Estimates from a network trained on simulations (not simulated directly).

| compound | symmetry | case | functional | remark | result |
|---|---|---|---|---|---|
| Hf9O8 | P-31m | - | ML-r2SCAN meta-GGA | - | modulus of rigidity (G) 129 GPa |
| Sr2In2O5 | C2/m | Ce on Sr's site | ML-DD-RSH-CAM | further charges may be stable | (0/1+) donor level above the valence band 4.20 eV |